Machine-learning estimates, not calculations

CaMg2N2 (10-11) [P-3m1] on Ag2BaS2 (10-11) [P-3m1] by ML-r2SCAN+rVV10 → work of separation 0.7 J m⁻²
Ni (111) bonded to Y2SiO5 (001) by ML-r2SCAN+rVV10 (remark: this method failed a lab check: a work of adhesion's change between two substrates) → work of separation 1.2 J m⁻²
Au(001) on WB(110) (α-MoB structure) by ML-r2SCAN+rVV10 (remark: this method has passed no lab check, and failed one on pairs that react) → work of separation 2.6 J m⁻²
Pd4Se (100) [P-42_1c] on CaCN2 (11-20) [R-3m] by ML-r2SCAN+rVV10 (remark: this method failed a lab check: work of separation) → work of separation 1 J m⁻²
Rh (110) [Fm-3m] on Ir2Si (100) [Pnma] by ML-r2SCAN+rVV10 → work of separation 5.2 J m⁻²
YSi (010) [Cmcm] on Sn (101) [I4_1/amd] by ML-r2SCAN+rVV10 → work of separation 1.7 J m⁻²
HfO2 (110) [Pca2_1] on TbN (100) [Fm-3m] by ML-r2SCAN+rVV10 → work of separation 2 J m⁻²
ZrSi (001) [Cmcm] on MoO2 (100) [P4_2/mnm] by ML-r2SCAN+rVV10 → work of separation 2.6 J m⁻²
CuZn(110) on Ta-ended TaN(0001) (ε-TaN structure) by ML-r2SCAN+rVV10 (remark: this method has passed no lab check, and failed one on pairs that react) → work of separation 4.9 J m⁻²
Pt(111) on LiGaO2(010) (β-NaFeO2 structure) by ML-r2SCAN+rVV10 (remark: this method failed a lab check: a work of adhesion's change between two substrates) → work of separation 1.4 J m⁻²
LaPb3 (100) [Pm-3m] on C (110) [Fd-3m] by ML-r2SCAN+rVV10 (remark: this method failed a lab check: work of separation) → work of separation 2.9 J m⁻²
Pm-3m BaNbO3(100) on Pm-3m HoRh(111) by ML-r2SCAN+rVV10 → work of separation 2.5 J m⁻²
Pm-3m LaPb3(100) on R-3c GaF3(10-14) by ML-r2SCAN+rVV10 (remark: this method failed a lab check: work of separation) → work of separation 1.6 J m⁻²
CaAgAs (0001) [P-62m] on PbSe (111) [Fm-3m] by ML-r2SCAN+rVV10 → work of separation 1 J m⁻²
Ag (001) bonded to TaC (001) by ML-r2SCAN+rVV10 (remark: this method has passed no lab check, and failed one on pairs that react) → work of separation 1.7 J m⁻²
R-3 Pd20Te7(11-20) on Fm-3m Li2Te(110) by ML-r2SCAN+rVV10 (remark: this method failed a lab check: work of separation) → work of separation 0.8 J m⁻²
P63/mmc PdTe(0001) on Fm-3m YH2(111) by ML-r2SCAN+rVV10 → work of separation 2 J m⁻²
V (100) [Im-3m] on Rh2O3 (100) [Pbcn] by ML-r2SCAN+rVV10 (remark: this method failed a lab check: work of separation) → work of separation 4.6 J m⁻²
NbSe2 (0001) [P6_3/mmc] on MgF2 (110) [P4_2/mnm] by ML-r2SCAN+rVV10 (remark: this method failed a lab check: work of separation) → work of separation 0.2 J m⁻²
NbRh3 (111) [Pm-3m] on Zr3O (0001) [R-3c] by ML-r2SCAN+rVV10 → work of separation 5 J m⁻²
Li (110) [Im-3m] on CuAl2 (110) [I4/mcm] by ML-r2SCAN+rVV10 → work of separation 1.9 J m⁻²
Ir2P (110) [Fm-3m] on AgCl (110) [Fm-3m] by ML-r2SCAN+rVV10 (remark: this method failed a lab check: work of separation) → work of separation 1.6 J m⁻²
Ce(001) on Sc-ended ScB2(11−21) (aluminium diboride structure) by ML-r2SCAN+rVV10 (remark: this method has passed no lab check, and failed one on pairs that react) → work of separation 2.2 J m⁻²
Li (110) [Im-3m] on CsCuO (100) [Cmcm] by ML-r2SCAN+rVV10 (remark: this method failed a lab check: work of separation) → work of separation 0.7 J m⁻²